# ML estimates for real and hypothetical materials (not simulated directly)

- niobium oxynitride (P21/c): ML-r2SCAN ε(0) 28.8